Estimated by a model fitted to DFT

[ML-r2SCAN+rVV10] P3̄m1 nickel ditelluride (0001) on a P3̄m1 palladium thiophosphate (0001) substrate (remark: this method failed a lab check: work of separation): work of separation = 0.17 J/m^2
[ML-r2SCAN+rVV10] Pm-3m Ti3AlN(110) on Pnnm InS(010) (remark: this method failed a lab check: work of separation): work of separation = 3.32 J/m^2
[ML-r2SCAN+rVV10] Fd3̄m ScNi₂(110) on an I4/mmm zirconium trialuminide (001) substrate: work of separation = 4.06 J/m^2
[ML-r2SCAN+rVV10] Fm-3m Al(100) on C2/m In2Ge2O7(110) (remark: this method failed a lab check: work of separation): work of separation = 1.86 J/m^2
[ML-r2SCAN+rVV10] nickel(111) on yttrium orthoaluminate (100) (orthorhombic perovskite type) (remark: this method failed a lab check: a work of adhesion's change between two substrates): work of separation = 1.51 J/m^2
[ML-r2SCAN+rVV10] Fm3̄m scandium arsenide (100) on an I4₁/a barium molybdate (001) substrate (remark: this method failed a lab check: work of separation): work of separation = 1.19 J/m^2
[ML-r2SCAN+rVV10] Pm3̄m neodymium hexaboride (111) on an I4/m Ti₅Te₄(100) substrate: work of separation = 0.54 J/m^2
[ML-r2SCAN+rVV10] Fm3̄m aluminum(100) on a P6₃/mmc tantalum disulfide (0001) substrate: work of separation = 1.25 J/m^2
[ML-r2SCAN+rVV10] palladium(111) on Sr-terminated strontium stannate (010) (orthorhombic perovskite type) (remark: this method failed a lab check: a work of adhesion's change between two substrates): work of separation = 1.03 J/m^2
[ML-r2SCAN+rVV10] I4/mmm Pt2Si(100) on P42/mnm CrO2(100): work of separation = 1.39 J/m^2
[ML-r2SCAN+rVV10] I23 Bi₁₂GeO₂₀(100) on a F4̄3m beryllium sulfide (100) substrate: work of separation = 1.4 J/m^2
[ML-r2SCAN+rVV10] P63/mmc NiAs(10-11) on Fddd TiSi2(111): work of separation = 2.68 J/m^2
[ML-r2SCAN+rVV10] Fm3̄m silver(100) on a C2/m CuNbO₃(110) substrate (remark: this method failed a lab check: work of separation): work of separation = 0.97 J/m^2
[ML-r2SCAN+rVV10] P42/mnm MoO2(001) on Cmmm CdUO4(010) (remark: this method failed a lab check: work of separation): work of separation = 1.54 J/m^2
[ML-r2SCAN+rVV10] P63/mmc V2AlC(10-10) on P63/mmc Ru(10-10): work of separation = 3.45 J/m^2
[ML-r2SCAN+rVV10] Fm3̄m terbium monotelluride (100) on a P3̄m1 titanium disulfide (0001) substrate (remark: this method failed a lab check: work of separation): work of separation = 1.18 J/m^2
[ML-r2SCAN+rVV10] I4/mmm tungsten disilicide (101) on a Pna2₁ zinc germanium nitride (100) substrate (remark: this method failed a lab check: work of separation): work of separation = 2.42 J/m^2
[ML-r2SCAN+rVV10] Pnma dicalcium silicate (010) on a Pbca hafnium oxide (011) substrate: work of separation = 2.38 J/m^2
[ML-r2SCAN+rVV10] Pm-3m NbIr3(111) on Pnma Co2Si(001): work of separation = 4.73 J/m^2
[ML-r2SCAN+rVV10] Pm3̄m LaPd₃(111) on a Pm3̄m cesium auride (110) substrate (remark: this method failed a lab check: work of separation): work of separation = 1.15 J/m^2
[ML-r2SCAN+rVV10] P4₂/mnm chromium dioxide (110) on a P3̄m1 CaCd₂P₂(101̄1) substrate (remark: this method failed a lab check: work of separation): work of separation = 1.07 J/m^2
[ML-r2SCAN+rVV10] P4̄2₁m AgYTe₂(001) on a Fm3̄m strontium selenide (100) substrate: work of separation = 0.33 J/m^2
[ML-r2SCAN+rVV10] Cmcm sodium tetrafluoroaluminate (010) on an I4̄2d silica(110) substrate: work of separation = 0.89 J/m^2
[ML-r2SCAN+rVV10] I4/mmm titanium trialuminide (112) on a Pm3̄n niobium-tin(110) substrate: work of separation = 4.06 J/m^2
[ML-r2SCAN+rVV10] P63/mmc AlTi4N3(0001) on Pnma IrGe(011): work of separation = 4.35 J/m^2
[ML-r2SCAN+rVV10] P6₃/mmc nickel antimonide (101̄0) on a Fm3̄m diiridium phosphide (111) substrate: work of separation = 2 J/m^2
[ML-r2SCAN+rVV10] P4/mbm Ta₃B₂(111) on a Cmcm potassium cuprate(III) (010) substrate (remark: this method failed a lab check: work of separation): work of separation = 4.27 J/m^2
[ML-r2SCAN+rVV10] I4/mmm MoSi2(101) on P212121 BeO2H2(101) (remark: this method failed a lab check: work of separation): work of separation = 0.79 J/m^2
[ML-r2SCAN+rVV10] P6₃/mmc magnesium(101̄0) on a Fddd BaAu₂P₄(001) substrate (remark: this method failed a lab check: work of separation): work of separation = 1.69 J/m^2
[ML-r2SCAN+rVV10] P6₃/m Ti₃Se₄(101̄0) on a Fm3̄m Co₂FeSi(111) substrate: work of separation = 2.47 J/m^2
[ML-r2SCAN+rVV10] P4/mmm CoPt(001) on Pnma BiF3(010) (remark: this method failed a lab check: work of separation): work of separation = 0.95 J/m^2
[ML-r2SCAN+rVV10] P63/mmc NbSe2(0001) on Fd-3m HfMo2(111): work of separation = 2.73 J/m^2